Estimates, from a fitted model

For each compound: ML-estimated Debye temperature [K]; ML-estimated ΔH_f [eV per atom]; ML-estimated thermal conductivity [W/(m K)]; ML-estimated average volume per atom [Å³]
Al₂.₃₆Sn₁.₆₄ = 289 0.01 11.2 23.7
TiZnAs₂Pd₂ = 264 -0.62 2.14 16.19
Nb₀.₈₆Mo₀.₁₄B₂ = 844 -0.69 69 8.95
Ti₂BS = 651 -1.25 31.1 13.09
Fe₀.₆Rh₁.₄ = 430 -0.07 40.8 13.42
NdGe₂Ag = 295 -0.59 14.9 20.8
Fe₃Bi₈Pt = 150 0.02 3.52 24.2
NaCu4Se4 = 207 -0.39 5.00 19.35
Ba₂DyTl₆Cd₆Co₄ = 174 -0.15 7.6 23.0
Eu₀.₀₅Ca₀.₉₅Sb₂ = 219 -0.68 4.78 28.7
Cr₂Sb₃ = 287 -0.11 4.00 21.5
AsCoSr = 280 -0.73 2.76 22.0
EuFe2Si2 [I4/mmm] = 363 -0.51 7.0 16.43
La4Co4Sn3As9P3 = 299 -0.78 7.0 20.4
K3SmSi2O7 = 414 -3.00 1.58 15.74
MgMnAs = 317 -0.52 4.07 17.78
CeMn4Al2.4I5.6 = 162 -0.71 1.19 29.1
Er2Lu3Sb5 = 229 -1.14 13.5 28.1
Y₃Au = 183 -0.50 1.16 28.2
cubic Nb₃Pt₀.₅₂Au₀.₄₈ [Pm3̄n] = 298 -0.27 8.3 17.37
Ag₂TiGeO₄ = 323 -1.73 1.36 12.96
Cr₂Rh = 441 -0.05 16.6 12.84
PBAu = 341 -0.05 14.3 14.45
Li₃AlO₃ = 773 -2.68 5.9 9.38